Machine-learning estimates for real and hypothetical materials (not calculations)

Crystal  Space group  Theory  Drude plasma energy ħΩ_p [eV]
RhSr4O2  Cmcm  ML-r2SCAN+rVV10  1.92
Ta2YSi2  I4/mmm  ML-r²SCAN  4.13
Y3Ga14Sn3Pd4  Cmcm  ML-r²SCAN  3.36
V2OsAl2  I4/mmm  ML-r²SCAN  2.99
RuY2La2  C2/m  ML-r²SCAN  2.20
Sc2DyTe3  I4/m  ML-r2SCAN+rVV10  4.11
Y2PtZn3Ge4  P-4m2  ML-r²SCAN  4.20
Be13Ba  Cmmm  ML-r²SCAN  3.40